Within ML-DD-RSH-CAM, Na vacancy in NaScP2O7 [P21/c] (remark: further charges may be stable) is found to have a (0/−) acceptor level above the valence band of 2.34 eV.
Within ML-HSE06, silicon-site phosphorus (PSi) in Ba₂Si₃O₈ [P2₁/c] (remark: further charges may be stable) is found to have a (0/−) acceptor level above the valence band of 5.11 eV.
An yttrium interstitial (Yᵢ) in YMn₂NbO₆ [R3] was studied in ML-r²SCAN with HSE06 band edges (remark: further charges may be stable), where its (0/−) acceptor level above the valence band equals 3.33 eV.
Within ML-DD-RSH-CAM, cadmium-site lithium (LiCd) in CdSnP₂ [I-42d] (remark: further charges may be stable) is found to have a (0/−) acceptor level above the valence band of 0.00 eV.
Hydrogen in an interstitial position (Hᵢ) in La₂Ta₃O₈S₂ [Pnnm] was studied in ML-r²SCAN with HSE06 band edges (remark: further charges may be stable), where its (0/−) acceptor level above the valence band equals 1.09 eV.
Strontium-site yttrium (Y_Sr) in Sr₃VSb₃ [P2₁/c] was studied in ML-r²SCAN with HSE06 band edges (remark: further charges may be stable), where its (0/−) acceptor level above the valence band equals 1.10 eV.
Within ML-r²SCAN with HSE06 band edges, zinc-site sodium (NaZn) in Mg₃CdZn₂As₄ [P4₂mc] (remark: further charges may be stable) is found to have a (0/−) acceptor level above the valence band of 0.00 eV.
Selenium-site nitrogen (NSe) in Ca₂SeS [R3m] was studied in ML-HSE06 (remark: further charges may be stable), where its (0/−) acceptor level above the valence band equals 1.42 eV.
Within ML-HSE06, aluminum-site manganese (MnAl) in InAlAs₂ [R3m] (remark: further charges may be stable) is found to have a (0/−) acceptor level above the valence band of 0.14 eV.
Rh on Zn's site in Rb2ZnH4 [Pnma] was studied in ML-HSE06 (remark: further charges may be stable), where its (0/−) acceptor level above the valence band equals 3.87 eV.
Silicon-site gold (AuSi) in SiO₂ [C222₁] was studied in ML-DD-RSH-CAM (remark: further charges may be stable), where its (0/−) acceptor level above the valence band equals 5.45 eV.
Within ML-r²SCAN with HSE06 band edges, Gd on Se's site in KGdSe2 [R-3m] (remark: further charges may be stable) is found to have a (0/−) acceptor level above the valence band of 2.54 eV.
Hydrogen in an interstitial position (Hᵢ) in β-RbNdMo₂O₈ was studied in ML-r²SCAN with HSE06 band edges (remark: further charges may be stable; 4f levels left out), where its (0/−) acceptor level above the valence band equals 4.73 eV.
Sulfur-site nitrogen (NS) in CuMg₂GaS₄ [I-42m] was studied in ML-HSE06 (remark: further charges may be stable), where its (0/−) acceptor level above the valence band equals 1.03 eV.
A beryllium-on-tin antisite defect (BeSn) in BeSnAs₂ [I-42d] was studied in ML-r²SCAN+rVV10 with HSE06 band edges (remark: further charges may be stable), where its (0/−) acceptor level above the valence band equals 0.01 eV.
Within ML-r²SCAN with HSE06 band edges, vanadium-site silicon (Si_V) in LuVO₄ [I4₁/a] (remark: further charges may be stable) is found to have a (0/−) acceptor level above the valence band of 1.13 eV.
Within ML-r²SCAN with HSE06 band edges, a zirconium monovacancy (VZr) in Zr₃TiO₈ [P-1] (remark: further charges may be stable) is found to have a (0/−) acceptor level above the valence band of 1.62 eV.
Hafnium-site niobium (NbHf) in HfOS [P2₁3] was studied in ML-r²SCAN with HSE06 band edges (remark: further charges may be stable), where its (0/−) acceptor level above the valence band equals 2.60 eV.
Within ML-HSE06, a tantalum-on-strontium antisite defect (TaSr) in Na₂SrTa₂O₇ [I4/mmm] (remark: further charges may be stable) is found to have a (0/−) acceptor level above the valence band of 4.10 eV.
Indium-site magnesium (MgIn) in CaInF₅ [C2/c] was studied in ML-DD-RSH-CAM (remark: further charges may be stable), where its (0/−) acceptor level above the valence band equals 4.74 eV.
Within ML-r²SCAN with HSE06 band edges, Na on Ca's site in CaCN2 [R-3m] (remark: further charges may be stable) is found to have a (0/−) acceptor level above the valence band of 0.85 eV.
Within ML-r²SCAN with HSE06 band edges, phosphorus-site germanium (GeP) in NaP [P2₁2₁2₁] (remark: further charges may be stable) is found to have a (0/−) acceptor level above the valence band of 0.62 eV.
Within ML-r²SCAN with HSE06 band edges, yttrium-site magnesium (MgY) in Y₂Ge₂O₇ [Fd-3m] (remark: further charges may be stable) is found to have a (0/−) acceptor level above the valence band of 1.19 eV.
Within ML-r²SCAN with HSE06 band edges, scandium-site titanium (TiSc) in YScTe₂Se₂ [P2₁/c] (remark: further charges may be stable) is found to have a (0/−) acceptor level above the valence band of 0.65 eV.
Within ML-r²SCAN+rVV10 with HSE06 band edges, a tellurium monovacancy (VTe) in LuScTe₂S₆ [P-31c] (remark: further charges may be stable) is found to have a (0/−) acceptor level above the valence band of 0.63 eV.
An oxygen monovacancy (VO) in BaZn₃(CO₃)₄ [R32] was studied in ML-r²SCAN with HSE06 band edges (remark: further charges may be stable), where its (0/−) acceptor level above the valence band equals 4.84 eV.
Within ML-HSE06, selenium-site carbon (CSe) in MnGa₂Te₅Se [P1] (remark: further charges may be stable) is found to have a (0/−) acceptor level above the valence band of 0.38 eV.
Within ML-r²SCAN with HSE06 band edges, a lutetium-on-nickel antisite defect (LuNi) in LuNiBiS₃ [P2₁2₁2₁] (remark: further charges may be stable) is found to have a (0/−) acceptor level above the valence band of 1.36 eV.
Within ML-HSE06, fluorine-site sulfur (SF) in LiSbF₆ [R-3] (remark: further charges may be stable) is found to have a (0/−) acceptor level above the valence band of 6.02 eV.
Ir on Zr's site in ZrSiO4 [I41/amd] was studied in ML-HSE06 (remark: further charges may be stable), where its (0/−) acceptor level above the valence band equals 2.26 eV.
Arsenic-site tin (SnAs) in CaZn₂As₂ [P-3m1] was studied in ML-r²SCAN with HSE06 band edges (remark: further charges may be stable), where its (0/−) acceptor level above the valence band equals 0.14 eV.
Within ML-r²SCAN+rVV10 with HSE06 band edges, N on Se's site in CsSnSe3 [P-1] (remark: further charges may be stable) is found to have a (0/−) acceptor level above the valence band of 1.49 eV.